## CdMg2Bi2 [P-3m1, No. 164]
ML-r²SCAN+rVV10 results
interband ε2 averaged over 800–2500 nm: 3.4

## Sr2MgIr3Ga4 [P-4m2]
ML-r2SCAN meta-GGA results
interband ε2 averaged over 800–2500 nm: 42.0

## CaCoBi2 [P4/nmm]
ML-r²SCAN+rVV10 results
interband ε2 averaged over 800–2500 nm: 24.3

## HfTi2NiCu2Al3 [Amm2, No. 38]
ML-r2SCAN meta-GGA results
interband ε2 averaged over 800–2500 nm: 41.1